# Machine-learning estimates (not calculations)

[ML-DD-RSH-CAM] Bi2 Sr4 Te1 in I-42d, Sn replacing Bi (Sn_Bi) (remark: further charges may be stable): (0/-1) acceptor level above the valence band = 0.41 eV
[ML-r2SCAN with HSE06 band edges] RhAs contact to H-terminated diamond (001) (remark: this method failed a lab check): barrier height Φ_Bn = 4.91 eV
[ML-HSE06] Co5 Cu1 Te8 in F-43m: estimated band gap = 0.00 eV
[ML-r2SCAN+rVV10] CH3O7PrS in P43: electron effective mass = 7.5 m0